# Output of a DFT surrogate for possibly hypothetical materials

Formula & Space group & Functional & Remark & Estimated E$_{gap}$ [eV] \\
\hline
Rb2Ra2BaO4 & R-3m & ML-HSEsol & - & 2.7 \\
monoclinic Ba$_2$NdTaO$_6$ & C2/m & ML-HSE06 & 4f levels left out & 5.1 \\
triclinic C$_{15}$H$_9$BrN$_2$O & P$\bar{1}$ & ML-HSE06 & - & 3.1 \\
monoclinic zinc diselenite & C2/c & ML-DD-r2SCANH with spin-orbit coupling & - & 5.6 \\
tetragonal Rh$_5$InSi & P4/mmm & ML-HSE06 & - & 0.0 \\
hexagonal Er$_3$CuSiS$_7$ & P6$_3$ & ML-HSE06 & 4f levels left out & 2.8 \\
cubic Sr$_6$CeO$_8$ & Fm$\bar{3}$m & ML-HSE06 & - & 4.6 \\
orthorhombic Rb$_2$Cu$_2$VTe$_4$ & C222 & ML-HSE06 & - & 0.2 \\